Estimated by a model fitted to DFT

1. Pnma IrGe(001) on P63mc InN(11-20): estimated r²SCAN+rVV10 (remark: this method failed a lab check: work of separation) work of separation 2.1 J/m²
2. LuS (100) (Fm3̄m)/LiCl (100) (Fm3̄m) junction: estimated r²SCAN+rVV10 (remark: this method failed a lab check: work of separation) work of separation 0.8 J/m²
3. MoO₂ (100) (P4₂/mnm)/MoTe₂ (001) (P2₁/m) junction: estimated r²SCAN+rVV10 work of separation 0.3 J/m²
4. TaSi₂ (0001) (P6₄22)/Ga₂O₃ (0001) (R3̄c) junction: estimated r²SCAN+rVV10 (remark: this method failed a lab check: work of separation) work of separation 1.8 J/m²
5. Pb(111) on IrSi(011) (MnP structure): estimated r²SCAN+rVV10 (remark: this method has passed no lab check, and failed one on pairs that react) work of separation 1.5 J/m²
6. F-43m CdSe(110) on R-3m RbHoSe2(10-14): estimated r²SCAN+rVV10 work of separation 0.5 J/m²
7. P63/mmc Hf(0001) on P42/mnm IrO2(110): estimated r²SCAN+rVV10 work of separation 5.7 J/m²
8. Ca (110) (Fm3̄m)/CrN (100) (Fm3̄m) junction: estimated r²SCAN+rVV10 (remark: this method failed a lab check: work of separation) work of separation 1.6 J/m²
9. IrO₂ (100) (P4₂/mnm)/CaSnO₃ (100) (Pnma) junction: estimated r²SCAN+rVV10 (remark: this method failed a lab check: work of separation) work of separation 2.7 J/m²
10. Ga (010) deposited on Pb-terminated PbTiO₃ (100) (tetragonal perovskite structure): estimated r²SCAN+rVV10 (remark: this method failed a lab check: a work of adhesion's change between two substrates) work of separation 0.6 J/m²
11. Pd (100) (Fm3̄m)/TiAl (001) (P4/mmm) junction: estimated r²SCAN+rVV10 work of separation 6.2 J/m²
12. Pt (111) deposited on W-terminated W₂B (001) (CuAl2 structure): estimated r²SCAN+rVV10 (remark: this method has passed no lab check, and failed one on pairs that react) work of separation 6.2 J/m²
13. Ta₂GaC (0001) (P6₃/mmc)/Nb (110) (Im3̄m) junction: estimated r²SCAN+rVV10 work of separation 5.4 J/m²
14. ZrO₂ (101) (P4₂/nmc)/CaCrO₄ (100) (I4₁/amd) junction: estimated r²SCAN+rVV10 work of separation 1 J/m²
15. Pd₃Te₂ (021) (Cmcm)/Ca₂SnO₄ (010) (Pbam) junction: estimated r²SCAN+rVV10 (remark: this method failed a lab check: work of separation) work of separation 1 J/m²
16. P63/mmc Zr3Al3C5(0001) on I41/amd ZrSiO4(100): estimated r²SCAN+rVV10 (remark: this method failed a lab check: work of separation) work of separation 1.8 J/m²